Predictions of a model fitted to DFT for materials that may not exist

| Compound | Symmetry | Case | Method | Remark | (-/0) level relative to the valence band maximum [eV] |
|---|---|---|---|---|---|
| rhombohedral CuAlP2Se6 | R3 | N_Se | ML-r2SCAN+rVV10 with HSE06 band edges | further charges may be stable | 0.6 |